Approximate values from a learned model.

| crystal | symmetry | functional | hyperbolic bandwidth [eV] |
|---|---|---|---|
| ScTi3Mo2As3C3 | I-4 | ML-r2SCAN | 0.00 |